According to ML-DFT-r2SCAN, crystalline Ni3ZrN4 in contact with a-ZrO2, with 4.5 interfacial O atoms per nm² (remark: a learned potential made the glass; this method failed a lab check) has an effective work function of 4.5 eV.
According to ML-r²SCAN+rVV10 with HSE06 band edges, the Ir(111)–ZnGa2O4(001) interface has a Schottky barrier height for electrons of 1.5 eV.